Machine-learning estimates, not calculations

GeO2 (P42/mnm), Co migration by the interstitial mechanism, rutile, charge 0
functional: estimated DFT (r2SCAN)
migration barrier: 0.33 eV